# Values estimated by a neural network for possibly hypothetical materials (not calculations)

AlIr2Y2 (Immm)
functional: ML-r2SCAN
Debye temperature: 262 K

güggenite (Cu2MgO3)
functional: ML-HSE06, on the structure from r²SCAN+U+rVV10, of the electrons alone, at long wavelengths
refractive index: 2.2

TaBr5V (C2/c)
functional: ML-r2SCAN
hole mass (along c): 7 m_e

cubic MgSe(100)/tetragonal Sr4As2O(001) interface
functional: ML-r²SCAN+rVV10
interface dipole: 0.9 eV

CaAgF3 (R3c)
functional: ML-r2SCAN
cohesive energy with spin-orbit coupling: 4.5 eV/atom

Ta2CoS6 (I-4)
functional: ML-r²SCAN+rVV10
mean phonon frequency: 242 cm-1

Ga4Hf3As2O15 (Pbcm)
functional: ML-r²SCAN shifted to the HSE06 gap
refractive index at 589 nm (along c): 2.0

Fr2SiS4 (C2/m)
functional: ML-r²SCAN+rVV10
hole density of states mass: 4 m_e

Li8Y (I4/mmm)
functional: ML-r2SCAN
interband ε2 (3 eV): 1.7

AgSe2O6F2 (P21/c)
functional: ML-r2SCAN
longitudinal sound speed: 2.8 km/s

Tm4AlSb2IrO12 (P-1)
functional: ML-r²SCAN+U
remark: 4f moments left out
log moment slope with log volume: 0.3

AlGaCdS2Se2 (P1)
functional: ML-r²SCAN and r²SCAN+rVV10
ionic permittivity: 3.0